Neural-network predictions for known or invented materials (not simulated directly):

monoclinic LaSiP₃ in #14, substitutional O impurity at the P site, under the most favorable growth conditions for the defect
functional: ML-r2SCAN with HSE06 band edges
remark: further charges may be stable
formation energy with Fermi level in mid gap: 1.4 eV

trigonal USc₂O₆ in #162, O self-interstitial
functional: an ML model of the study of a defect (r2SCAN, against HSE06's band edges)
remark: further charges may be stable
defect's formation energy in mid-gap, under the growth that favours it: 2.7 eV

GaTaO4 in Pnc2, Si on Ga's site
functional: an ML model of the study of a defect (r2SCAN, against HSE06's band edges)
remark: further charges may be stable
defect's formation energy in mid-gap, under the growth that favours it: 0.0 eV

orthorhombic AlAgTeSe in #24, substitutional C impurity at the Se site, under the most favorable growth conditions for the defect
functional: ML-r2SCAN+rVV10 with HSE06 band edges
remark: further charges may be stable
formation energy with Fermi level in mid gap: 3.2 eV